These calculated values have been blurred a little, so none is exact

The Sb_Ge-Si_Ge complex in Ge-I was studied in approximate HSE06, where its charge-conserving binding energy for Sb_Ge(+1) + Si_Ge(0) → Sb_Ge–Si_Ge(+1) equals 0.01 eV. Within approximate HSE06, an empty In lattice site next to the O_P substitutional defect in zinc-blende InP (F-43m) (remark: O_P–v_In can rearrange into a lower defect; v_In can rearrange into a lower defect) is found to have a pair binding energy at total charge 0 of 1.58 eV. Within approximate HSE06, N on O's site next to Si on Hf's site in monoclinic HfO2 is found to have a neutral binding energy of 1.59 eV. The C_O-F_i complex in monoclinic ZrO2 was studied in approximate HSE06 (remark: C_O–F_i(+3) can rearrange into a lower defect; C_O–F_i can rearrange into a lower defect; the host may rearrange around C_O(+4); F_i can rearrange into a lower defect), where its complex binding energy, C_O(+4) + F_i(-1) → C_O–F_i(+3) equals 2.61 eV. Within approximate HSE06, the Sn_In-V_In pair in crystalline InGaZnO4, with Ga and Zn ordered in rows (remark: Sn_In–v_In(+2) can rearrange into a lower defect; the host may rearrange around Sn_In–v_In(+2); a lower state of Sn_In–v_In(+2) may be missing; the host may rearrange around v_In(0)) is found to have a defect-pair binding energy for Sn_In(+1) + v_In(0) + h⁺ → Sn_In–v_In(+2) of 1.6 eV. Within approximate HSE06, tin replacing a gallium atom beside substitutional calcium on the gallium sublattice in monoclinic Ga2O3 is found to have a binding energy (positive if they attract) (Fermi level at the host's own trapped hole's level) of -0.36 eV. A Si_Al substitution paired with a Zr atom occupying an Al site in alpha-Al2O3 (R-3c) was studied in approximate HSE06, where its complex binding energy, Si_Al(+1) + Zr_Al(-1) → Si_Al–Zr_Al(0) equals 2.76 eV. The Li_Ga substitutional defect and an extra H atom between lattice sites side by side in wurtzite GaN (P63mc) was studied in approximate HSE06, where its binding energy (attraction positive) for Li_Ga(-1) + H_i(+1) → Li_Ga–H_i(0) equals 2.11 eV. The nearest-neighbour pair of an interstitial O atom and interstitial O in HfZrO4 (Pc) (an ordered alloy) was studied in approximate HSE06, where its pair binding energy at total charge 0 equals 0.17 eV. Within approximate HSE06, N on O's site next to N on O's site in zircon (ZrSiO4) is found to have an equilibrium binding energy at mid-gap of -0.35 eV. Within approximate HSE06, S on N's site next to Si on B's site in zinc-blende BN is found to have a binding energy (attraction positive) for S_N(+1) + Si_B(-1) → S_N–Si_B(0) of 0.78 eV. A vacancy on the B sublattice as a nearest neighbour of C at a site normally held by As in zinc-blende BAs was studied in approximate HSE06, where its binding energy (positive if they attract) (C_As(-1) + v_B(0) + h⁺ → C_As–v_B(0)) equals 0.95 eV. An Al_Zn substitution next to Sn replacing a Zn atom in wurtzite ZnO was studied in approximate HSE06, where its energy released by the reaction Al_Zn(+1) + Sn_Zn(+1) + e⁻ → Al_Zn–Sn_Zn(+1) equals 0.2 eV. Within approximate HSE06, a vacant O site beside Ca at a La site in rhombohedral LaAlO3 is found to have a binding energy for Ca_La(0) + v_O(+2) → Ca_La–v_O(+2) of 0.26 eV. Ge substituting for Al next to Ca at a site normally held by Al in wurtzite AlN was studied in approximate HSE06, where its neutral-state association energy equals 4.14 eV. B substituting for C adjacent to a single F interstitial in 4H-SiC (P63mc) was studied in approximate HSE06, where its fixed-charge binding energy for B_C(0) + F_i(+1) → B_C–F_i(+1) equals 1.88 eV. Within approximate HSE06, S substituting for Si directly beside Al substituting for Si in diamond cubic Si (Fd-3m) is found to have a binding energy for all-neutral constituents of 2.21 eV. Ga on In's site next to interstitial O in bixbyite In2O3 was studied in approximate HSE06, where its binding energy of the 0 complex equals 0.44 eV. Within approximate HSE06, Mg on Si's site next to interstitial H in quartz (SiO2) (P3221) (remark: Mg_Si–H_i(-3) is lower with its parts further apart; the host may rearrange around Mg_Si–H_i(-3); Mg_Si–H_i(-3) may not be converged) is found to have a charge-conserving binding energy for Mg_Si(-2) + H_i(-1) → Mg_Si–H_i(-3) of -1.32 eV. Within approximate HSE06, a nearest-neighbor pair of an arsenic vacancy and indium in place of one gallium atom in zinc-blende GaAs (remark: v_As can rearrange into a lower defect) is found to have a binding energy when E_F lies at mid-gap of 0.45 eV. A complex of oxygen at a nitrogen site and oxygen replacing a nitrogen atom in β-Si3N4 (P63/m) was studied in approximate HSE06, where its binding energy (attraction positive) for O_N(+1) + O_N(+1) → O_N–O_N(+2) equals -0.84 eV. Within approximate HSE06, a complex of Si at a Sc site and the Sc vacancy in bixbyite Sc2O3 is found to have a stabilization energy of the pair in Si_Sc(-1) + v_Sc(-3) → Si_Sc–v_Sc(-4) of -0.22 eV. Antimony in place of one silicon atom next to interstitial oxygen in SiGe, ordered as zinc blende (the real alloy is random) was studied in approximate HSE06, where its neutral-state association energy equals -0.01 eV. Within approximate HSE06, a nearest-neighbor pair of a missing carbon atom and substitutional tin on the carbon sublattice in diamond is found to have a defect-pair binding energy for Sn_C(0) + v_C(-2) → Sn_C–v_C(-2) of 11.56 eV.